We used a machine-learned model to estimate what the named method would give for every value below; these are not calculations or measurements. Some random noise has been added.

Density functional theory with surrogate r2SCAN meta-GGA puts the segregation energy (final minus initial energy as the dopant leaves the semiconductor interior for the best interface site) for Ta₀.₉Nb₀.₁O₂.₅ on Si (100) with substitutional Al on the Si site at the interface (remark: an idealized interface; a learned potential made the glass) at about -0.9 eV.
For the Cr interstitial at the junction of TiOs and Si (111) (remark: an idealized interface), we find the surrogate r2SCAN meta-GGA best-site segregation energy (interface minus semiconductor interior) to be -2.3 eV.
Checked the surrogate r2SCAN meta-GGA segregation energy for the Mg_Si substitutional defect at the Si (111) face beneath a layer of PtSn (remark: an idealized interface) and got about -3.5 eV.
Applied to Bi occupying one Si site at the interface between PtGe₂ (CaCl2 type) and Si (100) (remark: an idealized interface), surrogate r2SCAN meta-GGA gives the segregation energy (negative when the best interface site is more stable than a site inside the semiconductor) as -1.6 eV.
With surrogate r2SCAN meta-GGA, the segregation energy per atom (most stable interface position minus a position inside the semiconductor) for substitutional In on the Si site located at the Si (111)/Mo (bcc) boundary (remark: an idealized interface) is -1.2 eV.
The bulk-to-interface transfer energy (dopant energy at the best interface site minus that in the semiconductor) that surrogate r2SCAN meta-GGA assigns to Cu at an interstitial site at the SiGe (110) face beneath a layer of C₄₉-TiSi₂ (remark: an idealized interface) is about -1.28 eV.
At the surrogate r2SCAN meta-GGA level, the interface segregation energy for a single vanadium interstitial placed at the V₅Si₃ (relaxed from COD 1539602)-on-SiGe (110) interface (remark: an idealized interface) is about -3.1 eV.
